Estimates for ideal, clean interfaces

crystal	method	remark	work per unit area to separate the interface into two free surfaces [J m-2]
trigonal Ta2N(10-10) grown on cubic LuMg(110)	surrogate r²SCAN+rVV10	-	3.38
I4/mcm CoSn2(110) on Pnma BaI2(001)	surrogate r²SCAN+rVV10	this method failed a lab check: work of separation	0.51
tetragonal Zr5Te4(110) grown on orthorhombic ZrSi2(001)	surrogate r²SCAN+rVV10	-	1.93
orthorhombic FeAl6(001) grown on cubic Bi2Ru2O7(111)	surrogate r²SCAN+rVV10	-	3.31
rhombohedral YOF(01-12) grown on orthorhombic SrIn2O4(100)	surrogate r²SCAN+rVV10	-	1.06
hexagonal NbN(10-10) grown on cubic LaRu2(111)	surrogate r²SCAN+rVV10	-	2.58
orthorhombic SrSn(111) grown on tetragonal TaP(103)	surrogate r²SCAN+rVV10	-	1.46
cubic MgAg(110) grown on tetragonal PdS(110)	surrogate r²SCAN+rVV10	this method failed a lab check: work of separation	1.94
cubic NiAl(110) grown on orthorhombic Pt2Ge3(001)	surrogate r²SCAN+rVV10	-	2.2
hexagonal Nb3Se4(10-10) grown on cubic BaZrO3(110)	surrogate r²SCAN+rVV10	this method failed a lab check: work of separation	1.22
rhombohedral PtCoO2(0001) grown on cubic VH2(111)	surrogate r²SCAN+rVV10	-	4.5
P63/mmc InGaO3(11-20) on Cmcm Sr3Sn2O7(100)	surrogate r²SCAN+rVV10	-	1.95